| formula | space group | functional | C13 [GPa] |
|---|---|---|---|
| Cr2Ni5Ir2 | P-1, #2 | ML-DFT-r2SCAN | 116 |
| CrTi5(SbPt4)6 | P1 | ML-r2SCAN+U | 139 |
| CuAgAu | C2/m, #12 | ML-DFT-r2SCAN | 106 |
| silver gallium ditelluride (AgGaTe2) | Pna21, #33 | ML-r2SCAN+rVV10 | 34 |